compound  symmetry  theory  result
rhombohedral Sc₃Hf₄TiN₈  R3̄m  ML-DFT-r2SCAN  plasma energy 5.85 eV
tetragonal Ti₂Pt₂Ag  P4/mbm  ML-DFT-r2SCAN  plasma energy 3.62 eV
hexagonal HfAgGa  P6̄2c  ML-DFT-r2SCAN  plasma energy 1.67 eV
triclinic Yb₃AgPt₃W₂  P1  ML-DFT-r2SCAN  plasma energy 1.97 eV
orthorhombic V₁₂Si₃Sn₄Rh₅  Amm2  ML-DFT-r2SCAN  plasma energy 1.56 eV
tetragonal BaNi₂PtAs  P4/nmm  ML-DFT-r2SCAN  plasma energy 3.31 eV
Ba3Sr6Zn  P-3m1  ML-DFT-r2SCAN  plasma energy 1.36 eV
hexagonal Nb₂Fe₃Ge  P6₃/mmc  ML-DFT-r2SCAN  plasma energy 2.16 eV
orthorhombic Ba₆Zn₁₆FeCu₆Ni₅  Immm  ML-DFT-r2SCAN  plasma energy 2.47 eV
orthorhombic NbPdPt₂  Pmmn  ML-DFT-r2SCAN  plasma energy 4.05 eV
LaZr3Sc4  Cccm  an ML model of the bands' velocities (r2SCAN, with PBEsol's spin-orbit correction)  Drude plasma frequency calculated with r2SCAN 2.66 eV
orthorhombic SrPd₅Bi₂  Immm  ML-DFT-r2SCAN  plasma energy 3.74 eV